AgSnO(PO4) (space group No. 15) / ML-DFT-r2SCAN (remark: without LO-TO splitting) / top optical phonon 1054 cm⁻¹
Rh4TiS8 (space group No. 12) / ML-DFT-r2SCAN (remark: without LO-TO splitting) / top optical phonon 399 cm⁻¹
Mg2Ta2In2O9 (space group No. 8) / ML-DFT-r2SCAN (remark: without LO-TO splitting) / top optical phonon 836 cm⁻¹
Cd4MnS5 (space group I-4) / ML-r2SCAN+rVV10 (remark: without LO-TO splitting) / top optical phonon 299 cm⁻¹